Learned estimates of DFT results for materials that may not exist (not first-principles results):

According to ML-r²SCAN + SOC, RbBrCl$_2$ (space group R$\bar{3}$m, No. 166) has a spin-orbit-induced spin splitting in the conduction band of 0.0 meV.
At the ML-r²SCAN + SOC level, Li$_2$Sr$_5$O$_8$ (space group I4/mmm, No. 139) shows a spin-orbit-induced spin splitting in the conduction band of 0.0 meV.